| crystal | symmetry | method | remark | result |
|---|---|---|---|---|
| Ca4Cu4Te5S5 | Immm | ML-r2SCAN | - | predicted energy band gap 0.00 eV |
| C21H14AsFO2 | P-1 | ML-r2SCAN+rVV10 | - | hole effective mass mp* 10.8 mₑ |
| R-3m SnSb2Te4(0001) on Fm-3m Au(111) | - | ML-r2SCAN+rVV10 | this method failed a lab check | interface separation energy 0.87 J/m^2 |
| AuIn2(111) contact to 1L-ZrSe2 | - | ML-r2SCAN+rVV10 | - | unrelaxed interfacial cleavage energy 0.57 J/m^2 |